A fitted model's guesses for materials that may not exist.

CaGa2S4 (space group P21/c) was studied in ML-r2SCAN (remark: without LO-TO splitting), where its top optical phonon equals 413 cm-1.
Within ML-HSE06, Sr3W2O9 (space group C2/c) (remark: without LO-TO splitting) is found to have a top optical phonon of 926 cm-1.